Surrogate-model predictions

compound	theory	remark	work of separation [J/m²]
tetragonal NbAs(001) on a cubic antiperovskite Ca₃PN(100) substrate	ML-r²SCAN+rVV10	this method failed a lab check: work of separation	2.2
Mg(0001) on Mo-ended SrMoO3(001) (cubic perovskite structure)	ML-r²SCAN+rVV10	this method has passed no lab check, and failed one on pairs that react	1.52
orthorhombic CoB(110) on a cubic CoGa(110) substrate	ML-r²SCAN+rVV10	-	3.97
Pm-3m LuMg(110) on Fm-3m Ir(100)	ML-r²SCAN+rVV10	-	5.39
Pm-3m LaCd(110) on Pnma Ir2Si(001)	ML-r²SCAN+rVV10	-	3.64
hexagonal BaAg₅(112̄1) on a hexagonal Re(101̄1) substrate	ML-r²SCAN+rVV10	-	2.74
oP₁₀-CrB₄(001) on a rhombohedral SmSI(0001) substrate	ML-r²SCAN+rVV10	this method failed a lab check: work of separation	0.51
kesterite Cu₂ZnSnS₄(100) on a tetragonal Sr₂ZnN₂(001) substrate	ML-r²SCAN+rVV10	-	0.73
cubic LaP(100) on a cubic RuGe(100) substrate	ML-r²SCAN+rVV10	-	1.84
monoclinic Ta₂Te₃(201̄) on a chalcopyrite CuAlTe₂(110) substrate	ML-r²SCAN+rVV10	this method failed a lab check: work of separation	0.2
cubic ScPd₃(100) on a rhombohedral Zr₃O(101̄1) substrate	ML-r²SCAN+rVV10	-	3.8
tetragonal Ta₃B₂(100) on an orthorhombic TcP₃(100) substrate	ML-r²SCAN+rVV10	this method failed a lab check: work of separation	3.65
hexagonal YCu₅(0001) on a rhombohedral GaF₃(0001) substrate	ML-r²SCAN+rVV10	this method failed a lab check: work of separation	2.89
bcc Ta(110) on a tetragonal ZnSnP₂(110) substrate	ML-r²SCAN+rVV10	this method failed a lab check: work of separation	2.98
orthorhombic HfSi(210) on a trigonal GeO₂(101̄1) substrate	ML-r²SCAN+rVV10	this method failed a lab check: work of separation	1.83
hexagonal TaS₂(0001) on a tetragonal AgAlSe₂(110) substrate	ML-r²SCAN+rVV10	this method failed a lab check: work of separation	0.26
Fm-3m GeTe(100) on P-3m1 CaMg2Sb2(0001)	ML-r²SCAN+rVV10	-	0.71
orthorhombic SrZrO₃(001) on a cubic SrF₂(110) substrate	ML-r²SCAN+rVV10	-	0.93
tetragonal Na₃PaF₈(110) on a cubic LiBr(110) substrate	ML-r²SCAN+rVV10	-	0.3
Pa-3 RuTe2(111) on F-43m AgI(111)A	ML-r²SCAN+rVV10	-	0.88
hexagonal Mn₅Ge₃(101̄0) on a hexagonal Ti₃Se₄(101̄0) substrate	ML-r²SCAN+rVV10	-	1.43
P4/n SrBr2(110) on R-3m KDyS2(0001)	ML-r²SCAN+rVV10	-	0.53
bcc W(110) on a B20 PdGa(100) substrate	ML-r²SCAN+rVV10	-	3.53
P4/mmm FePt(001) on R32 Ni3S2(01-12)	ML-r²SCAN+rVV10	-	3.65
orthorhombic ZrSi(111) on a hexagonal Sr(101̄1) substrate	ML-r²SCAN+rVV10	-	1.45
rhombohedral Pd₂₀Te₇(112̄0) on a fluorite CaF₂(111) substrate	ML-r²SCAN+rVV10	this method failed a lab check: work of separation	0.36
Fm-3m TiN(100) on Fddd TiSi2(111)	ML-r²SCAN+rVV10	-	1.22
Zr(0001) on Ca-ended CaTiO3(010) (orthorhombic perovskite structure)	ML-r²SCAN+rVV10	this method failed a lab check: a work of adhesion's change between two substrates	1.7
P4/mmm TiAl(001) on F-43m GaAs(110)	ML-r²SCAN+rVV10	this method failed a lab check: work of separation	3.17
orthorhombic Nb₅B₆(010) on a hexagonal AlB₂(101̄1) substrate	ML-r²SCAN+rVV10	-	3.9
rhombohedral Y₆WO₁₂(112̄0) on a rhombohedral AgScO₂(0001) substrate	ML-r²SCAN+rVV10	-	1.66
hexagonal Pd₂Ge(112̄1) on an orthorhombic GeS(100) substrate	ML-r²SCAN+rVV10	this method failed a lab check: work of separation	0.86